Estimated by a model fitted to DFT

monoclinic HfO2 (P21/c), nearest-neighbor pair of a chromium atom at an interstitial site and tungsten substituting for hafnium / ML-estimated HSE06 (remark: shallow levels aren't counted) / (0/-1) level measured from the valence band maximum: 4.56 eV
4H-SiC, Ti_C substitutional defect directly beside an extra Be atom between lattice sites / ML-predicted HSE06 / stabilization energy of the pair in Ti_C(0) + Be_i(0) → Ti_C–Be_i(0): 0.8 eV